# Predictions of a model fitted to DFT

1. amorphous 48.1Ga2O3·26.7MgO·25.2SiO2: an ML model of a learned potential density 3.69 g/cm³
2. GaP0.8125Sb0.1875/AlAs on GaAs(110): ML-HSE06+SOC (remark: this method failed a lab check) hole barrier from the first layer into the second 0.59 eV
3. B4SbAs3 (P-43m): ML-r²SCAN+rVV10 mean linear thermal expansion at 300 K 4.3 ppm/K
4. Th3C2Cl (P6_3/mmc): ML-r2SCAN shear modulus 50 GPa
5. Cs2LiHfGaF10 (P-1): ML-r2SCAN hole mass 29.3 m_e
6. Rb4Nb3VAg8S16 (P-1): ML-HSE06 electronic permittivity 4.71
7. amorphous 66SiO2·34SrO: ML-HSE06 (remark: a learned potential made the glass) estimated gap with tail states 5.39 eV
8. amorphous Sn3Sb20Te77: ML-r²SCAN+rVV10 (remark: a learned potential made the glass) formation energy 0.05 eV/atom
9. PuCoZn (P-62m): ML-r2SCAN formation energy -0.14 eV per atom
10. WSi2(110) contact to 1L SnS2: ML-r²SCAN+rVV10 with HSE06 band edges (remark: this method failed a lab check) electron barrier 0.37 eV
11. Sc8Mn3Fe2S18 (C2/c): ML-HSE06 estimated band gap 1.31 eV
12. CuNiMoO5 (C2/c), (111) face: ML-r2SCAN ionization potential 6.39 eV